In place of calculations or measurements, all entries below give a machine-learned model's estimate of what the named method would yield. Some random noise has been added.

Within surrogate r2SCAN+rVV10, the work of separation for the Cu3Au(111)-on-TiSi2(111) (C49 structure) interface carrying an amount of H equivalent to 0.17 ML (remark: this method has passed no lab check, and failed one on pairs that react) comes to 2.23 J/m².
Surrogate r2SCAN+rVV10 | a film of Au(111) on BeO(11-20) (wurtzite structure) with an amount of F equivalent to 0.27 ML at the interface (remark: this method failed a lab check: a work of adhesion's change between two substrates) | impurity-modified work of separation | 1.15 J/m²
Note on an overlayer of Sb(0001) on rutile-type TiO2(110) with S at an areal density of 4.2 nm^-2 at the buried interface (remark: this method failed a lab check: a work of adhesion's change between two substrates): relaxed work of separation (cost per unit area of detaching the film, with the impurity on the more favourable face) with surrogate r2SCAN+rVV10 is 0.4 J/m2.
With surrogate r2SCAN+rVV10, the relaxed work of adhesion for Rh(111)/O-ended PtCoO2(0001) (delafossite structure) with an amount of Ti equivalent to 0.86 ML between film and substrate (remark: this method has passed no lab check, and failed one on pairs that react) is 6.8 J/m2.
With the surrogate r2SCAN+rVV10 functional, the interfacial work of separation for YB6(111) (calcium hexaboride structure) coated with Sn(100), with a sheet density of 2.6e14 N atoms per cm² at the boundary (remark: this method has passed no lab check, and failed one on pairs that react) works out to about 0.6 J/m².
Property: interfacial work of separation (both surfaces relaxed, impurity retained by the one that binds it more strongly); system: the Sn(100)/C-ended WC(0001) (tungsten carbide structure) interface with 0.35 ML of S (remark: not checked against measurements); surrogate r2SCAN value: 1.41 J/m2.
The surrogate r2SCAN+rVV10 data give the relaxed interfacial work of separation for the Cu(111)/Pd2Si(0001) (Fe2P structure) interface after the addition of 9.7e14 atoms/cm² of B (remark: this method has passed no lab check, and failed one on pairs that react) as 2.92 J/m2.
In the surrogate r2SCAN+rVV10 description of W(110) in contact with NbN(110) (rock salt structure) across an interface containing H at an areal density of 9.7 nm^-2 (remark: this method has passed no lab check, and failed one on pairs that react), the relaxed adhesion energy (work per area to split the interface, minimized over which surface keeps the impurity) is 3.2 J/m2.
The surrogate r2SCAN+rVV10 value of the work of separation (relaxed, with the impurity staying on whichever surface gives the lower energy) for the In(101)/SrO(001) (rock salt structure) boundary decorated with 11.8 atoms/nm² of F (remark: this method failed a lab check: a work of adhesion's change between two substrates) is 1.38 J/m2.
We consider the Ru(0001)/Zr-ended orthorhombic perovskite-type CaZrO3(010) boundary decorated with B at a coverage of 2/3 ML (remark: this method failed a lab check: a work of adhesion's change between two substrates), for which the surrogate r2SCAN+rVV10 work of separation is 3.0 J/m2.
Surrogate r2SCAN puts the work of separation (relaxed, with the impurity staying on whichever surface gives the lower energy) for Cd(0001) on Mo-ended cubic perovskite-type SrMoO3(001) with 2.1e14 atoms/cm² of C trapped beneath the film (remark: not checked against measurements) at 0.72 J/m².
For Ta2C(0001) (anti-CdI2 structure) covered first with 0.19 ML of H and then with Cr(110) (remark: this method has passed no lab check, and failed one on pairs that react), we find the surrogate r2SCAN+rVV10 relaxed interfacial work of separation to be 4.9 J/m2.
Surrogate r2SCAN puts the relaxed interfacial work of separation for the Y(0001)/β-YF3-type YF3(010) interface after the addition of 5.4 atoms of B per square nanometre (remark: not checked against measurements) at 1.0 J/m2.
